Task: estimate the ML-r²SCAN+rVV10 with HSE06 band edges result for the triclinic Bi4O7 (010)/tetragonal BaTiO3 (100) heterojunction.
Answer: valence band offset ΔEv (positive if lower in BaTiO3) 0.57 eV